Estimated by a model fitted to DFT

At the ML-estimated HSE06 level, the F_O-Sb_Mg complex in rock-salt MgO shows a complex binding energy for total charge +3 of -0.87 eV. According to estimated HSE06, the nearest-neighbour pair of the Sr_Sc substitutional defect and As at a site normally held by O in C-type Sc2O3 has a defect-pair binding energy for As_O(0) + Sr_Sc(-1) → As_O–Sr_Sc(-1) of 0.19 eV. At the surrogate HSE06 level, the first-neighbour pair formed by an interstitial C atom and the Nb-on-Sr substitution in tetragonal SrTiO3 (space group I4/mcm) (remark: shallow levels aren't counted) shows a transition level above valence band (+2/+1) of 2.68 eV. At the ML-HSE06 level, the S_O-Sr_Zr pair in monoclinic ZrO2 shows a pair binding energy at total charge +2 of 2.45 eV. At the ML-HSE06 level, Pt_i in the +1 charge state in GeO2 (space group P3121) (α-quartz) shows a migration energy of 0.73 eV. At the ML-HSE06 level, phosphorus on the aluminum site beside nitrogen replacing an oxygen atom in alpha-Al2O3 shows a binding energy when E_F lies at the valence band's top of -1.63 eV. At the ML-HSE06 hybrid DFT level, vanadium at the Si position paired with vanadium at the Si position in 4H-carborundum (remark: shallow levels aren't counted) shows a transition level above valence band (-1/-2) of 2.59 eV. According to ML-HSE06, Cu at an interstitial site next to the V_O defect in monoclinic HfO2 (space group P21/c) (remark: shallow levels aren't counted) has a thermodynamic +4/+3 level above the valence band of 1.53 eV. According to ML-estimated HSE06, the first-neighbour pair formed by substitutional S on the N site and a single Sb atom replacing Al in wurtzite AlN has a binding energy of the complex formed via S_N(0) + Sb_Al(0) → S_N–Sb_Al(0) of 1.16 eV. According to ML-estimated r2SCAN, Sb on Cu moving with a neighbouring V_Cu in fcc Cu has a kinetic barrier to long-range diffusion of 0.82 eV. According to ML-HSE06, the nearest-neighbour pair of F at an interstitial site and the V_Ga defect in zinc-blende GaAs has a binding energy associated with v_Ga(-1) + F_i(+1) → v_Ga–F_i(0) of 1.53 eV. At the ML-HSE06 level, Si at an interstitial site and a single F interstitial side by side in silicon shows a binding energy, neutral complex from neutral partners of 2.1 eV. According to ML-HSE06, the nearest-neighbour pair of Ni substituting for Ga and the Be-on-Ga substitution in wurtzite GaN (space group P63mc) (remark: shallow levels aren't counted) has a E(0/-1) − E_VBM of 0.71 eV. At the ML-predicted HSE06 level, a Cr interstitial next to a Cu atom at an interstitial site in B4 ZnO shows a binding energy of the neutral pair of 0.44 eV. According to ML-HSE06, C in place of one O atom next to F replacing an O atom in wurtzite BeO (remark: shallow levels aren't counted) has a transition level above valence band (+3/+2) of 1.84 eV. According to ML-predicted HSE06, a complex of As replacing an O atom and a V_O vacancy in HfZrO4 (space group Pc) (an ordered alloy) has an energy gain upon As_O(+3) + v_O(+2) → As_O–v_O(+5) of 0.28 eV.